Estimated by a model fitted to DFT

When a film of F-43m InAs (100) on I4/m Ba2CaWO6 (110) is calculated with ML-r²SCAN+rVV10, the work of separation (WoS) is 1.26 J/m².
We ran ML-r²SCAN+rVV10 on a film of Pm-3m ErMg (111) on P63/mmc Ti2AlN (0001) and found that its work of separation (WoS) is 3.26 J/m².
We ran ML-r²SCAN+rVV10 on a film of Immm V3B4 (001) on Im-3m V (100) and found that its work of separation (WoS) is 7.1 J/m².
We ran ML-r²SCAN+rVV10 on R-3c Ga2O3(10-11) on Fm-3m PbSe(100) and found that its work of separation (WoS) is 0.8 J/m².
When I4/mcm Hf2Si(211) on P6/mmm YB2(10-11) is calculated with ML-r²SCAN+rVV10, the work of separation (WoS) is 2.73 J/m².
When a film of Fm-3m LaMg3 (100) on P2/c ScTaO4 (110) is calculated with ML-r²SCAN+rVV10 (remark: this method failed a lab check: work of separation), the work of separation (WoS) is 1.44 J/m².
When a film of P4/mmm CuAu (110) on Pm-3m NbRh3 (100) is calculated with ML-r²SCAN+rVV10, the work of separation (WoS) is 3.77 J/m².
We ran ML-r²SCAN+rVV10 on a Ca (001)/B-terminated ScB2 (0001) (aluminium diboride type) stack (remark: this method has passed no lab check, and failed one on pairs that react) and found that its interfacial cleavage energy is 3.58 J/m².
We ran ML-r²SCAN+rVV10 on a film of Pm-3m NiAl (110) on P4/mbm YB4 (100) and found that its work of separation (WoS) is 2.15 J/m².
We ran ML-r²SCAN+rVV10 on a film of R-3c Al2O3 (11-23) on Fd-3m Si (110) and found that its work of separation (WoS) is 1.21 J/m².
When a film of P63/mmc PdTe (0001) on Fm-3m Co (111) is calculated with ML-r²SCAN+rVV10, the work of separation (WoS) is 2.33 J/m².
We ran ML-r²SCAN+rVV10 on a film of Fd-3m LaRh2 (110) on Cmcm Gd3NbO7 (100) (remark: this method failed a lab check: work of separation) and found that its work of separation (WoS) is 2.38 J/m².
We ran ML-r²SCAN+rVV10 on P4/nmm PrOI(001) on P-3m1 La2O2S(01-11) and found that its work of separation (WoS) is 0.23 J/m².
When a film of I4/mcm SrS2 (112) on I41/amd ThCl4 (101) is calculated with ML-r²SCAN+rVV10, the work of separation (WoS) is 0.71 J/m².
We ran ML-r²SCAN+rVV10 on a film of I4/m Ti5Se4 (110) on P63/mcm Nb5N6 (10-12) and found that its work of separation (WoS) is 1.71 J/m².
When Pm-3m CoAl(110) on Immm V3B4(001) is calculated with ML-r²SCAN+rVV10, the work of separation (WoS) is 4.3 J/m².